CdBi2Se4 (space group I-4)
functional: ML-r2SCAN meta-GGA
hole effective mass: 0.92 mₑ